A fitted model's guesses for real and hypothetical materials (not first-principles results):

Q: What does ML-r2SCAN with HSE06 band edges give for B on Al's site in Al6B15P11 in Pm (in the growth that favours it most) (remark: further charges may be stable)?
A: The formation energy with Fermi level in mid gap is 1.57 eV.

Task: estimate the ML-r2SCAN with HSE06 band edges result for Se on Sc's site in K3YSc4Cr2Se12 in P-1 (in the growth that favours it most) (remark: further charges may be stable).
Answer: formation energy with Fermi level in mid gap 1.59 eV

Task: estimate the ML-r2SCAN with HSE06 band edges result for the Li_i defect in tetragonal Li8N2S in I41md, no. 109 (at the defect's most favorable μ limit) (remark: further charges may be stable).
Answer: formation energy with Fermi level in mid gap 0.55 eV

Task: estimate the ML-r2SCAN with HSE06 band edges result for Pr on La's site in La2CdSiO6 in R-3 (in the growth that favours it most) (remark: further charges may be stable).
Answer: formation energy with Fermi level in mid gap 0.23 eV

Task: estimate the ML-r2SCAN with HSE06 band edges result for V on Ta's site in InTaO4 in P2/c (in the growth that favours it most) (remark: further charges may be stable).
Answer: formation energy with Fermi level in mid gap 0.65 eV

Task: estimate the ML model of the study of a defect (r2SCAN, against HSE06's band edges) result for the Y_i defect in monoclinic VTi3O6 in Cc, no. 9 (remark: further charges may be stable).
Answer: defect's formation energy in mid-gap, under the growth that favours it 4.09 eV

Q: What does ML-r2SCAN with HSE06 band edges give for the Mn_W defect in orthorhombic Mg6Mn3B22W3C6N32 in Imm2, no. 44 (at the defect's most favorable μ limit) (remark: further charges may be stable)?
A: The formation energy with Fermi level in mid gap is 1.93 eV.

Q: What does ML-r2SCAN+rVV10 with HSE06 band edges give for the Co_Zn defect in rhombohedral O4ZnP2 in R-3m, no. 166 (at the defect's most favorable μ limit) (remark: further charges may be stable)?
A: The formation energy with Fermi level in mid gap is 0.27 eV.